{"formula": "Cu5Ni5Pd2Pt2Au2", "sg": "P4mm", "xc": "ML-r2SCAN", "shear modulus G [GPa]": 61}
{"formula": "Ti2Fe2Co2ZnAl", "sg": "P21/m", "xc": "ML-r2SCAN", "shear modulus G [GPa]": 86}
{"formula": "Fr2Pu2NiBiSb2O15", "sg": "P-1, triclinic", "xc": "ML-r2SCAN", "shear modulus G [GPa]": 33.8}
{"formula": "MnNiPtTi", "sg": "F-43m", "xc": "ML-r2SCAN", "shear modulus G [GPa]": 43.2}